amorphous SiO₂/HfO₂ interface modified by an oxide layer of 75 at.% Ga and 25 at.% P on a cation basis / ML-DFT (r2SCAN) (remark: a learned potential made the glass; this method failed a lab check; the HfO2 is largely crystalline) / threshold voltage shift ΔVth -0.002 V
amorphous SiO2/HfO2 with an oxide layer of Te / ML-DFT (r2SCAN) (remark: a learned potential made the glass; this method failed a lab check; the HfO2 is largely crystalline) / threshold voltage shift ΔVth -0.913 V
amorphous SiO₂/HfO₂ interface modified by an oxide layer of 75 at.% Ca and 25 at.% Ti on a cation basis / ML-DFT (r2SCAN) (remark: a learned potential made the glass; this method failed a lab check; the HfO2 is largely crystalline) / threshold voltage shift ΔVth -0.660 V
amorphous SiO2/HfO2 with an oxide layer of 75% Sc and 25% Ce / ML-DFT (r2SCAN) (remark: a learned potential made the glass; this method failed a lab check; the HfO2 is largely crystalline) / threshold voltage shift ΔVth -0.304 V
amorphous SiO2/HfO2 with an oxide layer of 75% Yb and 25% Al / ML-DFT (r2SCAN) (remark: a learned potential made the glass; this method failed a lab check; the HfO2 is largely crystalline) / threshold voltage shift ΔVth -0.186 V
amorphous SiO₂/HfO₂ interface modified by an oxide layer of 50 at.% Ga and 50 at.% Tc on a cation basis / ML-DFT (r2SCAN) (remark: a learned potential made the glass; this method failed a lab check; the HfO2 is largely crystalline) / threshold voltage shift ΔVth -0.064 V
amorphous SiO2/HfO2 with an oxide layer of 75% B and 25% U / ML-DFT (r2SCAN) (remark: a learned potential made the glass; this method failed a lab check; the HfO2 is largely crystalline) / threshold voltage shift ΔVth -0.265 V
amorphous SiO2/HfO2 with an oxide layer of 75% Al and 25% Bi / ML-DFT (r2SCAN) (remark: a learned potential made the glass; this method failed a lab check; the HfO2 is largely crystalline) / threshold voltage shift ΔVth -0.133 V
amorphous SiO₂/HfO₂ interface modified by an oxide layer of 50 at.% Ga and 50 at.% U on a cation basis / ML-DFT (r2SCAN) (remark: a learned potential made the glass; this method failed a lab check; the HfO2 is largely crystalline) / threshold voltage shift ΔVth -0.028 V
amorphous SiO₂/HfO₂ interface modified by an oxide layer of 75 at.% U and 25 at.% Sm on a cation basis / ML-DFT (r2SCAN) (remark: a learned potential made the glass; this method failed a lab check; the HfO2 is largely crystalline) / threshold voltage shift ΔVth -0.217 V
amorphous SiO₂/HfO₂ interface modified by an oxide layer of 75 at.% Cs and 25 at.% B on a cation basis / ML-DFT (r2SCAN) (remark: a learned potential made the glass; this method failed a lab check; the HfO2 is largely crystalline) / threshold voltage shift ΔVth -1.953 V
amorphous SiO₂/HfO₂ interface modified by an oxide layer of 75 at.% Ba and 25 at.% Sr on a cation basis / ML-DFT (r2SCAN) (remark: a learned potential made the glass; this method failed a lab check; the HfO2 is largely crystalline) / threshold voltage shift ΔVth -1.325 V
amorphous SiO₂/HfO₂ interface modified by an oxide layer of 75 at.% Y and 25 at.% Ga on a cation basis / ML-DFT (r2SCAN) (remark: a learned potential made the glass; this method failed a lab check; the HfO2 is largely crystalline) / threshold voltage shift ΔVth -0.295 V
amorphous SiO₂/HfO₂ interface modified by an oxide layer of 75 at.% C and 25 at.% Sc on a cation basis / ML-DFT (r2SCAN) (remark: a learned potential made the glass; this method failed a lab check; the HfO2 is largely crystalline) / threshold voltage shift ΔVth -0.460 V
amorphous SiO₂/HfO₂ interface modified by an oxide layer of 75 at.% Sn and 25 at.% In on a cation basis / ML-DFT (r2SCAN) (remark: a learned potential made the glass; this method failed a lab check; the HfO2 is largely crystalline) / threshold voltage shift ΔVth -0.043 V
amorphous SiO₂/HfO₂ interface modified by an oxide layer of 75 at.% Ce and 25 at.% Sc on a cation basis / ML-DFT (r2SCAN) (remark: a learned potential made the glass; this method failed a lab check; the HfO2 is largely crystalline) / threshold voltage shift ΔVth -0.438 V
amorphous SiO₂/HfO₂ interface modified by an oxide layer of 75 at.% Pb and 25 at.% Nd on a cation basis / ML-DFT (r2SCAN) (remark: a learned potential made the glass; this method failed a lab check; the HfO2 is largely crystalline) / threshold voltage shift ΔVth -0.831 V
amorphous SiO2/HfO2 with an oxide layer of 75% W and 25% Sc / ML-DFT (r2SCAN) (remark: a learned potential made the glass; this method failed a lab check; the HfO2 is largely crystalline) / threshold voltage shift ΔVth -0.156 V
amorphous SiO₂/HfO₂ interface modified by an oxide layer of 50 at.% La and 50 at.% P on a cation basis / ML-DFT (r2SCAN) (remark: a learned potential made the glass; this method failed a lab check; the HfO2 is largely crystalline) / threshold voltage shift ΔVth -0.490 V
amorphous SiO2/HfO2 with an oxide layer of 75% Li and 25% W / ML-DFT (r2SCAN) (remark: a learned potential made the glass; this method failed a lab check; the HfO2 is largely crystalline) / threshold voltage shift ΔVth -0.804 V
amorphous SiO2/HfO2 with an oxide layer of 50% P and 50% W / ML-DFT (r2SCAN) (remark: a learned potential made the glass; this method failed a lab check; the HfO2 is largely crystalline) / threshold voltage shift ΔVth -0.353 V
amorphous SiO₂/HfO₂ interface modified by an oxide layer of 50 at.% Sc and 50 at.% Tl on a cation basis / ML-DFT (r2SCAN) (remark: a learned potential made the glass; this method failed a lab check; the HfO2 is largely crystalline) / threshold voltage shift ΔVth -0.715 V
a-SiO₂/TiO_x/a-HfO₂ (3.6×10¹⁴ Ti atoms/cm² in the interlayer) / ML-DFT (r2SCAN) (remark: a learned potential made the glass; this method failed a lab check; the HfO2 is largely crystalline) / threshold voltage shift ΔVth -0.090 V
amorphous SiO₂/HfO₂ interface modified by an oxide layer of 75 at.% Bi and 25 at.% Gd on a cation basis / ML-DFT (r2SCAN) (remark: a learned potential made the glass; this method failed a lab check; the HfO2 is largely crystalline) / threshold voltage shift ΔVth -0.667 V